* thallium(10-10)/zirconium nitride chloride monolayer contact: ML-r2SCAN+rVV10 unrelaxed work of separation 0.32 J/m²